Rough figures, taken from calculations and perturbed at random

approximate hybrid DFT (HSE06) predicts that a N_O-F_O pair in polar orthorhombic HfO₂ (space group Pca2₁) (remark: F_O–N_O(+5) may not be converged) has a binding energy of the complex ((F_O–N_O)⁵⁺ from F_O¹⁺ + N_O⁴⁺, energy cost of separating the pair) of -0.37 eV.